These calculated values have been blurred a little, so none is exact

Within approximate HSE06, the (In_Ga–Li_Ga) defect complex in GaN is found to have a binding energy (positive if they attract) (In_Ga(0) + Li_Ga(-1) → In_Ga–Li_Ga(-1)) of -0.19 eV.